Surrogate-model predictions

At the ML-estimated r²SCAN+rVV10 level, tetragonal Ba2Nb5O9(001) grown on trigonal Te(10-10) (remark: this method failed a lab check: work of separation) shows a separation work of 0.9 J m⁻².

At the ML-estimated r²SCAN+rVV10 level, the Bi(0001)/TiO2(100) (rutile structure) interface (remark: this method failed a lab check: a work of adhesion's change between two substrates) shows an ideal work of separation (W_sep) of 0.3 J m⁻².

At the ML-estimated r²SCAN+rVV10 level, cubic Cu(110) grown on tetragonal AuI(001) (remark: this method failed a lab check: work of separation) shows a separation work of 0.8 J m⁻².

At the ML-estimated r²SCAN+rVV10 level, Zr(0001) on B-ended ScB2(0001) (aluminium diboride structure) (remark: this method has passed no lab check, and failed one on pairs that react) shows an ideal work of separation (W_sep) of 7.9 J m⁻².

At the ML-estimated r²SCAN+rVV10 level, Pnma Nd2S3(101) on I4/mmm Sm2O2Te(103) shows a separation work of 0.8 J m⁻².

At the ML-estimated r²SCAN+rVV10 level, the Zr(0001)/Ta2C(0001) (anti-CdI2 type) interface (remark: this method has passed no lab check, and failed one on pairs that react) shows an ideal work of separation (W_sep) of 4.6 J m⁻².

According to ML-estimated r²SCAN+rVV10, cubic SrHg(100) grown on orthorhombic Ca3Ti2O7(100) (remark: this method failed a lab check: work of separation) has a separation work of 1.3 J m⁻².

According to ML-estimated r²SCAN+rVV10, tetragonal WSi2(110) grown on cubic YMg(110) has a separation work of 3 J m⁻².

At the ML-estimated r²SCAN+rVV10 level, orthorhombic LaAsTe(001) grown on hexagonal AgCoO2(0001) shows a separation work of 1.9 J m⁻².

According to ML-estimated r²SCAN+rVV10, P42/mnm IrO2(101) on Pnma IrGe(011) has a separation work of 1.8 J m⁻².

According to ML-estimated r²SCAN+rVV10, orthorhombic Ag2SeO4(011) grown on cubic BeS(110) has a separation work of 1.1 J m⁻².

At the ML-estimated r²SCAN+rVV10 level, hexagonal Mg(0001) grown on cubic Si(100) (remark: this method failed a lab check: work of separation) shows a separation work of 1.9 J m⁻².